A fitted model's guesses for real and hypothetical materials.

- SrFeGe2MoPd4 (R3m): ML-r2SCAN bulk modulus 108 GPa
- RaCo2(PO4)2 (R-3): ML-r2SCAN+U bulk modulus 81 GPa
- Ru-Ga-Al compound RuGa2Al4 (Cmcm): ML-r2SCAN bulk modulus 113 GPa
- Hf15Nb5Ge16B3W (Cm): ML-r2SCAN bulk modulus 158 GPa
- In-Mg-Mn compound InMg3Mn (Pm-3m): ML-r2SCAN bulk modulus 47.8 GPa
- zinc platinum oxide ZnPtO4 (P2_1/c): ML-r2SCAN bulk modulus 181 GPa
- tantalum tungsten technetium nitride Ta2WTc5N12 (P-62m): ML-PBEsol bulk modulus 277 GPa
- gold gallium antimonide Au5Ga2Sb2 (P-1): ML-r2SCAN bulk modulus 78 GPa